Estimated by a model fitted to DFT

Pm3̄m barium stannate (100) with a Pm3̄m cesium auride (110) overlayer by ML-r2SCAN+rVV10 -> work of separation (WoS) 0.98 J/m^2
I4/mcm cesium azide (112) with a P6₃/mmc holmium(0001) overlayer by ML-r2SCAN+rVV10 (remark: this method failed a lab check: work of separation) -> work of separation (WoS) 1.56 J/m^2
beryllium(0001) deposited on calcium oxide (110) by ML-r2SCAN+rVV10 (remark: this method failed a lab check: a work of adhesion's change between two substrates) -> interfacial cleavage energy 1.83 J/m^2
Fm-3m Pt(100) on Fm-3m ErSb(100) by ML-r2SCAN+rVV10 -> work of separation (WoS) 3.28 J/m^2
P6₃/mmc scandium oxysulfide (0001) with a R3̄m RbErO₂(0001) overlayer by ML-r2SCAN+rVV10 -> work of separation (WoS) 0.31 J/m^2
Cmc2₁ barium zinc fluoride (110) with a P3̄m1 BaMg₂Sb₂(101̄1) overlayer by ML-r2SCAN+rVV10 -> work of separation (WoS) 0.88 J/m^2
Im3̄m lithium(110) with a Pm3̄m SmRh(111) overlayer by ML-r2SCAN+rVV10 -> work of separation (WoS) 2.02 J/m^2
Fm-3m Pt(111) on Fm-3m NdSb(100) by ML-r2SCAN+rVV10 -> work of separation (WoS) 2.84 J/m^2
P-43n Ag3PO4(110) on Pbcn Rh2S3(010) by ML-r2SCAN+rVV10 -> work of separation (WoS) 1.02 J/m^2
P3̄m1 lanthanum oxyselenide (011̄1) with a Pm3̄m potassium zinc fluoride (100) overlayer by ML-r2SCAN+rVV10 -> work of separation (WoS) 1.16 J/m^2
Pnma yttrium orthoaluminate (001) with a Pm3̄m Ba₃SnO(110) overlayer by ML-r2SCAN+rVV10 (remark: this method failed a lab check: work of separation) -> work of separation (WoS) 0.71 J/m^2
Pnma GdScO3(100) on F-43m SiC(110) by ML-r2SCAN+rVV10 -> work of separation (WoS) 2.74 J/m^2
I4/mcm dinickel boride (110) with a P4/mbm Hf₃Ge₂(110) overlayer by ML-r2SCAN+rVV10 -> work of separation (WoS) 4.57 J/m^2
Pm-3m HoRh(100) on P63/mcm Ta5N6(10-10) by ML-r2SCAN+rVV10 -> work of separation (WoS) 4.2 J/m^2
R3̄ MgPdF₆(011̄2) with a C2/c niobium pentoxide (100) overlayer by ML-r2SCAN+rVV10 -> work of separation (WoS) 0.63 J/m^2
R32 trinickel diselenide (101̄1) with a R3̄m PdCoO₂(011̄5) overlayer by ML-r2SCAN+rVV10 -> work of separation (WoS) 1.69 J/m^2